# Predictions of a model fitted to DFT

## Ag₂CoB₂ [P4/mbm]
ML-PBEsol results
room-temperature resistivity: 18.3 μΩ·cm

## Y₈HfN₆ [R3̄]
ML-r2SCAN results
room-temperature resistivity: 32.0 μΩ·cm

## Ho₂HgGe₂ [P4/mbm]
ML-r2SCAN results
room-temperature resistivity: 49 μΩ·cm

## MoCrSi4 [P4/mmm]
ML-r2SCAN results
room-temperature resistivity: 22.3 μΩ·cm

## GaNi₈Sn₇Pd₁₅ [P3̄m1]
ML-r2SCAN results
room-temperature resistivity: 19.5 μΩ·cm

## PdPtGe2 [Pmn21]
ML-PBEsol results
room-temperature resistivity: 20.9 μΩ·cm

## RuPd5 [P-62m]
ML-PBEsol results
room-temperature resistivity: 26.9 μΩ·cm

## Nb₂LaAl₃ [P6₃/mmc]
ML-r2SCAN results
room-temperature resistivity: 48 μΩ·cm

## Ti₆OBr₂ [Pnnm]
ML-PBEsol results
room-temperature resistivity: 133 μΩ·cm

## Zr2Ga [I4/mmm]
ML-r2SCAN results
room-temperature resistivity: 41.8 μΩ·cm

## BaSr [Cm]
ML-r2SCAN results
room-temperature resistivity: 54 μΩ·cm

## SnTa3S6 [P63/mcm]
ML-PBEsol + spin-orbit coupling results
room-temperature resistivity: 59 μΩ·cm

## Ge₃Sb₄ [P3̄m1]
ML-PBEsol + spin-orbit coupling results
room-temperature resistivity: 33.1 μΩ·cm

## TiTa2Sb [Ama2]
ML-PBEsol results
room-temperature resistivity: 146 μΩ·cm

## ScRuAl [I4mm]
ML-r2SCAN results
room-temperature resistivity: 32.4 μΩ·cm

## Ca3Ac7Y2Ag2 [P-3m1]
ML-r2SCAN results
room-temperature resistivity: 115 μΩ·cm

## YSc6Te3Se9 [P3]
ML-PBEsol results
room-temperature resistivity: 89 μΩ·cm

## ZnRu₃ [I4/mmm]
ML-PBEsol + spin-orbit coupling results
room-temperature resistivity: 29.6 μΩ·cm

## V₂Bi₂Se [P2₁/m]
ML-r2SCAN results
room-temperature resistivity: 120 μΩ·cm

## La₂YO₃ [P3̄m1]
ML-r2SCAN results
room-temperature resistivity: 44.4 μΩ·cm

## BaMgW₅Au [Immm]
ML-r2SCAN results
room-temperature resistivity: 31.7 μΩ·cm

## MgB4 [P4/nmm]
ML-PBEsol results
room-temperature resistivity: 26.2 μΩ·cm

## Nb3P4 [R-3m]
ML-r2SCAN results
room-temperature resistivity: 64 μΩ·cm

## Sc₃Cu₂Au [P3̄m1]
ML-r2SCAN results
room-temperature resistivity: 30.2 μΩ·cm